Estimates from a network trained on simulations (not calculations).

Q: What does ML-r²SCAN+rVV10 give for the (001) face of Mn4 S2 Si1 [I4/mmm]?
A: The E_vac − E_VBM is 5.14 eV.

Task: estimate the ML-DFT (r2SCAN) result for the Y-Ni-Au compound Y2Ni2Au [Cmmm].
Answer: average linear thermal expansion coefficient at room temperature 12.9 ppm/°C

Task: estimate the ML-DFT (r2SCAN) result for Rh3Cu4Nb2 [C2/m].
Answer: bulk elastic modulus 209 GPa

Task: estimate the ML-RPBE result for the (11-21) face of Ba-Mg-Ag compound BaMgAg [P-62m].
Answer: RPBE-calculated adsorption energy E_ads for CO -0.70 eV

Q: What does ML-r²SCAN+rVV10 give for the (110) face of titanium thallium tungsten oxide (Ti4Tl2W3O18) [Imm2]?
A: The specific surface energy is 0.82 J m⁻².

Q: What does ML-hybrid DFT (HSE06) give for substitutional antimony on the tin site (Sb_Sn) in Sc-Ag-Sn compound ScAgSn [F-43m] (remark: further charges may be stable)?
A: The (0/-1) CTL above the VBM is 0.40 eV.

Task: estimate the ML-DFT (r2SCAN) result for the NbCr2/AlN (000-1) contact.
Answer: interfacial energy σ 2.73 J m⁻²

Task: estimate the ML-DFT (r2SCAN) result for SrRu6PtO12 [R-3].
Answer: ħω_p 1.18 eV

Q: What does ML-DFT (r2SCAN) give for Al1 B1 Ba1 S4 [I-4]?
A: The bulk elastic modulus is 45.3 GPa.

Q: What does ML-r²SCAN+D3 give for amorphous Te55Se26As19 (remark: a learned potential made the glass)?
A: The E_form is 0.08 eV atom⁻¹.

Q: What does ML-DFT-PBEsol give for the Ca-La-Al compound Ca2LaAl [P2_1/m]?
A: The bulk elastic modulus is 29.5 GPa.

Q: What does ML-r²SCAN+rVV10 with HSE06 band edges give for a film of fcc Pt (100) on tetragonal Si3Ge (110) [diamond structure (100)] (remark: this method failed a lab check)?
A: The Ec − EF at the interface is 0.52 eV.

Q: What does ML-HSE06 with spin–orbit coupling give for the InAlP (In content 18.75%)–AlGaAs (Al content 18.75%) heterointerface on a (001) GaAs substrate (remark: this method failed a lab check)?
A: The conduction band offset (Al0.1875Ga0.8125As relative to In0.1875Al0.8125P) is 0.27 eV.

Task: estimate the ML-r²SCAN+U result for iron rhodium oxide (Fe3Rh7O15) [P6_3/mcm].
Answer: shear modulus μ 72 GPa

Q: What does ML-hybrid DFT (HSE06) give for Cs3OBr [P63/mmc]?
A: The predicted energy gap is 2.60 eV.

Q: What does ML-r²SCAN+U give for nickel scandium lanthanum oxide (NiSc2La4O10) [P2_1/c]?
A: The effective mass of holes is 4.6 m0.